Estimates, from a fitted model

For each compound: ML-estimated C11 [GPa]; ML-estimated enthalpy of formation ΔH_f [eV/atom]; ML-estimated compression modulus [GPa]; ML-estimated Debye temperature [K]
Ir1 Zn1, 313, -0.23, 220, 330
Cd2Sn, 67, -0.01, 46, 176
Ag1 Bi1 F6 Rb2, 75, -2.4, 43, 207
Ga12 Zr1, 104, -0.20, 70, 269
Na2BaMg0.2Mn0.8P2O8, 145, -2.8, 73, 447
Bi12 Ce1 Ru4, 121, -0.13, 75, 171
Cu9 Ge4 Pr1, 179, -0.21, 110, 328
Fe1 La1 V1, 94, 0.02, 66, 216
CoNiSb6, 162, -0.15, 90, 263
CMo, 618, -0.19, 350, 756
Cs3Sb2Br5.3I3.7, 23.9, -1.2, 13, 121
Ca3MgNb2S9, 90, -1.6, 60, 343
B1 Mn4, 283, -0.21, 180, 543
Co1 O9 Pb3 W2, 153, -1.7, 100, 267
Ni4 S1, 236, -0.18, 170, 367
Cd2Si, 107, 0.02, 63, 273